Estimated by a model fitted to DFT

We ran surrogate r²SCAN+rVV10 on L12 VRh$_{3}$(110)/tetragonal Sr$_{2}$ZnN$_{2}$(001) (remark: this method failed a lab check: work of separation) and found that its work of separation per unit area is 2.6 J m-2.